Estimated by a model fitted to DFT

Crystal	Method	Remark	Result
orthorhombic V3B4(110)/hexagonal Zn(10-10) interface	ML-r2SCAN+rVV10	-	interface separation energy 2.55 J m⁻²
tetragonal TaO2(100)/rhombohedral AlF3(10-14) interface	ML-r2SCAN+rVV10	this method failed a lab check: work of separation	interface separation energy 2.04 J m⁻²
tetragonal HgCdTe2(100) [zincblende (110)]/tetragonal BaTiO3(110) interface	ML-r2SCAN+rVV10	-	interface separation energy 0.45 J m⁻²
fluorite-type NiSi2(111)/orthorhombic Ca3SiO(110) interface	ML-r2SCAN+rVV10	this method failed a lab check: work of separation	interface separation energy 1.76 J m⁻²
Pnnm CrB4(100) on P63/mmc Sr(0001)	ML-r2SCAN+rVV10	-	interface separation energy 2.64 J m⁻²
P4/nmm CuMnAs(100) on R-3m Sb(01-15)	ML-r2SCAN+rVV10	-	interface separation energy 1.21 J m⁻²
orthorhombic Sc2Se3(001)/orthorhombic Y3TaO7(100) interface	ML-r2SCAN+rVV10	-	interface separation energy 1.05 J m⁻²
orthorhombic Ca3VN3(010)/tetragonal Ba2TiSi2O8(100) interface	ML-r2SCAN+rVV10	-	interface separation energy 1.28 J m⁻²
hexagonal WC(10-10)/tetragonal PbClF(001) interface	ML-r2SCAN+rVV10	this method failed a lab check: work of separation	interface separation energy 0.31 J m⁻²
L12 ThRh3(111)/SiO2(101) [I-42d] interface	ML-r2SCAN+rVV10	this method failed a lab check: work of separation	interface separation energy 2.45 J m⁻²
orthorhombic FeAl3Si2(110)/rhombohedral AlF3(0001) interface	ML-r2SCAN+rVV10	this method failed a lab check: work of separation	interface separation energy 0.91 J m⁻²
orthorhombic Y3Ge4(001)/hexagonal WC(11-20) interface	ML-r2SCAN+rVV10	-	interface separation energy 2.99 J m⁻²
hexagonal Re(0001)/tetragonal CdSnAs2(110) interface	ML-r2SCAN+rVV10	this method failed a lab check: work of separation	interface separation energy 2.56 J m⁻²
CuZn(110)/B-terminated ReB2(0001) (rhenium diboride structure)	ML-r2SCAN+rVV10	this method has passed no lab check, and failed one on pairs that react	work of interfacial separation per unit area 2.22 J m⁻²
pyrochlore Bi2Ir2O7(100)/cubic VN(100) interface	ML-r2SCAN+rVV10	-	interface separation energy 1.49 J m⁻²
MAX-phase Zr2InN(10-10)/hexagonal NbN(10-10) interface	ML-r2SCAN+rVV10	-	interface separation energy 1.82 J m⁻²
cubic YZn(110)/rhombohedral Sb2Te3(0001) interface	ML-r2SCAN+rVV10	this method failed a lab check: work of separation	interface separation energy 1.73 J m⁻²
cubic LaNi2(110)/C49 ZrSi2(001) interface	ML-r2SCAN+rVV10	-	interface separation energy 3.08 J m⁻²
Mo(110)/LiYF4(101) (scheelite structure)	ML-r2SCAN+rVV10	this method failed a lab check: a work of adhesion's change between two substrates	work of interfacial separation per unit area 0.57 J m⁻²
orthorhombic Si2N2O(110)/rhombohedral MgTiO3(01-12) interface	ML-r2SCAN+rVV10	-	interface separation energy 2.79 J m⁻²
orthorhombic BaPd(010)/monoclinic Ta2Se3(10-1) interface	ML-r2SCAN+rVV10	-	interface separation energy 0.97 J m⁻²
tetragonal Sn(100)/cubic CdSe(100) interface	ML-r2SCAN+rVV10	this method failed a lab check: work of separation	interface separation energy 0.57 J m⁻²
bcc Cr(100)/hexagonal WSe2(0001) interface	ML-r2SCAN+rVV10	this method failed a lab check: work of separation	interface separation energy 0.93 J m⁻²
trigonal SrGeTeO6(0001)/hexagonal BN(0001) interface	ML-r2SCAN+rVV10	-	interface separation energy 0.32 J m⁻²
orthorhombic V2C(010)/D022 NbGa3(101) interface	ML-r2SCAN+rVV10	-	interface separation energy 3.78 J m⁻²
tetragonal ZrAl3(101)/rock-salt InTe(110) interface	ML-r2SCAN+rVV10	-	interface separation energy 1.59 J m⁻²
trigonal BaSb2O6(10-11)/orthorhombic YFeO3(100) interface	ML-r2SCAN+rVV10	-	interface separation energy 1.44 J m⁻²
Hf(0001) on SiO2(001) (α-cristobalite structure)	ML-r2SCAN+rVV10	this method failed a lab check: a work of adhesion's change between two substrates	work of interfacial separation per unit area 3.09 J m⁻²
hexagonal Ti(0001)/Ruddlesden-Popper Ba2ZrS4(001) interface	ML-r2SCAN+rVV10	this method failed a lab check: work of separation	interface separation energy 1.76 J m⁻²
perovskite Ti3AlN(111)/orthorhombic SrZnO2(001) interface	ML-r2SCAN+rVV10	this method failed a lab check: work of separation	interface separation energy 3.29 J m⁻²
cubic ZrB12(110)/cubic Si(110) interface	ML-r2SCAN+rVV10	this method failed a lab check: work of separation	interface separation energy 3.86 J m⁻²
β′-NbRu(101)/trigonal IrGe4(10-11) interface	ML-r2SCAN+rVV10	-	interface separation energy 3.38 J m⁻²